compound & symmetry & method & result \\
\hline
K$_{6}$Ta$_{3}$Se$_{2}$S$_{3}$O & Fddd & ML-r2SCAN+rVV10 & estimated lowest direct bandgap 0.5 eV \\
SrAl2 & C2/m & ML-DFT-r2SCAN & largest principal plasma frequency 4.0 eV \\
Sn$_{6}$Rh$_{7}$Ga$_{16}$ & Fmmm & ML-DFT-r2SCAN & spectral reflectance R(λ) at 650 nm 59 % \\
CsP$_{5}$ & Pmc2$_{1}$ & ML-r2SCAN+rVV10 & energy separation between the two highest valence bands 0.01 eV \\